Approximate values from a learned model for known or invented materials (not simulated directly):

[ML-r2SCAN] non-crystalline Hf32.6Al2.5O57.2N7.8 (remark: a learned potential made the glass): dielectric constant κ (static) = 20.0
[ML-r2SCAN] non-crystalline tantalum-selenium-oxygen (17 at.% Ta, 9 at.% Se and 74 at.% O) (remark: a learned potential made the glass): dielectric constant κ (static) = 16.5
[ML-r2SCAN] non-crystalline Sn-In-Hf-Zn-O (cation ratio Sn:In:Hf:Zn = 48:25:15:12) (remark: a learned potential made the glass): dielectric constant κ (static) = 15.8
[ML-r2SCAN] non-crystalline gallium-germanium-tellurium (44 at.% Ga, 29 at.% Ge and 27 at.% Te) (remark: a learned potential made the glass): dielectric constant κ (static) = 19.5
[ML-r2SCAN] non-crystalline (Sc0.97La0.03)2O3 (remark: a learned potential made the glass): dielectric constant κ (static) = 20.5
[ML-r2SCAN] non-crystalline germanium-tellurium-sulfur (23 at.% Ge, 38 at.% Te and 39 at.% S) (remark: a learned potential made the glass): dielectric constant κ (static) = 13.0
[ML-r2SCAN] non-crystalline Si-Ca-Al-O (cation ratio Si:Ca:Al = 61:27:12) (remark: a learned potential made the glass): dielectric constant κ (static) = 6.72
[ML-r2SCAN] non-crystalline silicon-carbon-oxygen-hydrogen (61 at.% Si, 12 at.% C, 8 at.% O and 19 at.% H, ρ = 1.943 g/cm³) (remark: a learned potential made the glass): dielectric constant κ (static) = 10.5
[ML-r2SCAN] amorphous La82Nb18 oxide (remark: a learned potential made the glass): dielectric constant κ (static) = 25.9
[ML-r2SCAN] amorphous C23H49Si28 at 1.384 g/cm³ (remark: a learned potential made the glass): dielectric constant κ (static) = 4.53
[ML-r2SCAN] amorphous As98Ti2 oxynitride with 41% N (remark: a learned potential made the glass): dielectric constant κ (static) = 11.5
[ML-r2SCAN] amorphous Nb36Hf31Y19Si14 oxide (remark: a learned potential made the glass): dielectric constant κ (static) = 17.3
[ML-r2SCAN] amorphous Zn59In32Sn9 oxide (remark: a learned potential made the glass): dielectric constant κ (static) = 14.4
[ML-r2SCAN] non-crystalline Hf-Zr-Nb-O (cation ratio Hf:Zr:Nb = 64:20:16) (remark: a learned potential made the glass): dielectric constant κ (static) = 20.9
[ML-r2SCAN] amorphous Al66Si24Zr10 oxide (remark: a learned potential made the glass): dielectric constant κ (static) = 8.4
[ML-r2SCAN] amorphous Al50Hf26Si24 oxynitride with 50% N (remark: a learned potential made the glass): dielectric constant κ (static) = 12.4